Output of a DFT surrogate for real and hypothetical materials (not first-principles results):

With ML-r²SCAN, we obtain for the tetragonal TmIn2O4Cl(001) surface in P4/mmm (remark: 4f levels left out) a predicted E_g,surf of 2.45 eV.
Calculations on hexagonal Hf5MoSn3 in P6_3/mcm with ML-GGA-PBEsol yield a Fermi-level density of states of 0.72 per eV per atom.
With ML-r²SCAN, we obtain for cubic SrY7 in Fm-3m an ε″ (interband, 0.5 eV) of 55.
Calculations on monoclinic Y2AuPt in P2_1/m with ML-r²SCAN yield an absorptance averaged over the solar spectrum in the opaque limit of 40.8 %.
With ML-r²SCAN, we obtain for tetragonal LaTa7SiNi2Sn2 in I4/mmm an elastic stiffness constant C44 of 61.4 GPa.
Calculations on tetragonal Au5SiPt in P4/mmm with ML-r²SCAN yield an imaginary part of the dielectric function at 633 nm of 15.3.
With ML-r²SCAN, we obtain for trigonal CoRuCu in P3m1 an ε′(633 nm) of -16.3.
With ML-r²SCAN, we obtain for Zr6PaSb2 in P-62m an ε″ (interband, 1 eV) of 43.4.